ML estimates for real and hypothetical materials (not calculations).

ML-r²SCAN+U run on Ni2Mo5Pd3Se6S4 (P1) finished: bulk modulus = 74 GPa
ML-r²SCAN+rVV10 run on In2GeS2 (P-3m1) (remark: without LO-TO splitting) finished: highest zone-center phonon frequency = 304 cm-1
ML-r2SCAN meta-GGA run on La2Cd3Ga4Bi8 (I4/mmm) finished: bulk modulus = 45.4 GPa
ML-r²SCAN+rVV10 run on Na8Bi2Te (sodium bismuth telluride) (Immm), (114)-oriented surface, from the bulk band edges finished: ionization energy = 2.92 eV
ML-r²SCAN+rVV10 run on ruthenium diboride-type RuB2(210)–NiAl(110) interface (remark: this method failed a lab check) finished: work of separation = 3.11 J/m²
ML-r2SCAN meta-GGA run on IrPdSb (P21/m), (010) surface finished: adsorption energy of NH3 by r2SCAN = -0.84 eV
ML-r²SCAN+U run on CuScTi11O24 (copper scandium titanium oxide) (Pc) finished: formation energy = -3.24 eV/atom
ML-r²SCAN+U and HSE06 run on Al2La(H2P2O7)2·2H2O (P-1) finished: static dielectric constant = 6.39
ML-r2SCAN meta-GGA run on Cu3PO3Te (Cm), T = 300 K finished: isotopically pure lattice thermal conductivity = 1.06 W/(m K)
ML-r²SCAN+rVV10 run on amorphous Si0.53Zr0.39Sr0.08O0.44N0.98 (remark: a learned potential made the glass) finished: formation energy = -1.91 eV/atom
ML-r2SCAN meta-GGA run on Ca2IrPdAl4 (Amm2) finished: shear modulus = 41.2 GPa
ML-HSE06 hybrid DFT run on MoS3 (Ama2) finished: estimated band gap = 1.62 eV
ML-r2SCAN meta-GGA run on CeTh6HfO16 (cerium thorium hafnium oxide) (F-43m) finished: shear modulus = 84 GPa
ML-r²SCAN+rVV10 run on TiO2(001) (brookite type)–Cu3Au(111) interface (remark: this method failed a lab check) finished: work of separation = 0.90 J/m²
ML-r²SCAN, quasi-harmonic to first order run on Y2AlZn3Sn4Os2Ru2 (P4/nmm) finished: mean linear thermal expansion at 300 K by r2SCAN = 9.7 10⁻⁶/K
ML-HSE06 hybrid DFT run on ordered Ga0.5Al0.5As (Pmc2_1), Mg atom occupying an Al lattice site (Mg_Al) (remark: further charges may be stable) finished: transition level above valence band (0/-1) = 0.03 eV
ML-r²SCAN+rVV10 run on Cr3Se5 (chromium selenide) (P-1) finished: plasma frequency = 1.41 eV
ML-r²SCAN+rVV10 run on amorphous B19C49N10Si22 (2.850 g/cc) (remark: a learned potential made the glass) finished: formation energy = 0.12 eV/atom
ML-DFT (PBEsol) run on MnFe3N4 (I-42m) finished: phonon-limited resistivity at 300 K = 57 μΩ cm
ML-r²SCAN+rVV10 run on K2CaMgP2 (potassium calcium magnesium phosphide) (Ibam) finished: formation energy = -0.89 eV/atom
ML-HSE06 + SOC run on Zn0.75Mg0.25Te/Hg0.625Cd0.375S0.0625Te0.9375 on CdTe(001) (remark: this method failed a lab check) finished: hole barrier from the first layer into the second = -0.30 eV
ML-r²SCAN+U run on BiVO4 (bismuth vanadium oxide) (C2/m), (001)-oriented surface finished: surface energy = 0.34 J/m2
ML-r2SCAN meta-GGA run on MgSb2H4F16 (P-1), neutral F-site vacancy (V_F), F-rich regime finished: formation energy = 3.92 eV
ML-r²SCAN+rVV10 run on amorphous Zr83Bi17 oxide (remark: a learned potential made the glass) finished: formation energy = -3.33 eV/atom
ML-r2SCAN meta-GGA run on BaSr2PdO5 (Immm) finished: bulk modulus = 112 GPa
ML-r²SCAN+rVV10 run on scheelite-type BaWO4(101)–Li(110) interface (remark: this method failed a lab check) finished: work of separation = 0.66 J/m²
ML-r2SCAN meta-GGA run on ordered Zn0.75Mg0.25S(110) (P-43m) finished: surface energy = 0.58 J/m2
ML-r2SCAN meta-GGA run on amorphous Sb72Sr28 oxynitride with 37% N (remark: a learned potential made the glass) finished: estimated gap with tail states = 2.11 eV
ML-r2SCAN meta-GGA run on La2CaPdO6 (lanthanum calcium palladium oxide) (P2_1/c) finished: static dielectric constant = 20.8
ML-r²SCAN+rVV10 run on amorphous SiO2-HfO2 (molar ratio 66:34) (remark: a learned potential made the glass) finished: formation energy = -3.17 eV/atom
ML-r2SCAN meta-GGA run on RhSbS (P2_13) finished: mean lattice thermal conductivity with one isotope of each element at 300 K by the Boltzmann equation in r2SCAN = 21.8 W/(m K)
ML-r2SCAN meta-GGA run on TiH2 on Ga2AsSb(001) finished: interface energy = 0.98 J/m²